According to ML-DFT (r2SCAN), Ca5(BO3)3Cl in C2221 has a predicted change in the smallest direct energy gap per unit volumetric strain of -4.8 eV.
At the ML-DFT (r2SCAN) level, Ga2TeS2 in I41md shows a predicted change in the smallest direct energy gap per unit volumetric strain of -0.2 eV.
According to ML-DFT (r2SCAN), Rb2V8O21 in C2/m has a predicted change in the smallest direct energy gap per unit volumetric strain of 0.0 eV.
At the ML-r2SCAN+rVV10 level, C5H5ClCuAs3Se2 in P21/c shows a predicted change in the smallest direct energy gap per unit volumetric strain of 0.1 eV.
At the ML-r2SCAN+rVV10 level, C15H15Cl2Cu2N3O3 in P-1 shows a predicted change in the smallest direct energy gap per unit volumetric strain of 0.3 eV.
According to ML-r2SCAN+U, C11H11ClN2O2S in P-1 has a predicted change in the smallest direct energy gap per unit volumetric strain of 1.0 eV.
According to ML-r2SCAN+rVV10, Sr3BaS4 in Pmn21 has a predicted change in the smallest direct energy gap per unit volumetric strain of 2.0 eV.
At the ML-DFT (r2SCAN) level, Cd(Se2)2 in C2 shows a predicted change in the smallest direct energy gap per unit volumetric strain of 1.5 eV.